Q: What does ML-r2SCAN with HSE06 band edges give for a Mn-for-Sc substitution in ordered Sc0.25Ga0.75N (space group #8) (under the most favorable growth conditions for the defect) (remark: further charges may be stable)?
A: The defect formation enthalpy with the Fermi energy at midgap is -0.18 eV.

Q: What does ML-r2SCAN with HSE06 band edges give for Li on Be's site in BeSiN2 (space group Pna21) (in the growth that favours it most) (remark: further charges may be stable)?
A: The defect formation enthalpy with the Fermi energy at midgap is 0.59 eV.